Surrogate-model predictions

We ran estimated DFT-HSE06 on Cl_i-F_O in theta-Al2O3 (remark: shallow levels aren't counted) and found that its charge-state transition level (0/2-) referenced to the VBM is 6.48 eV.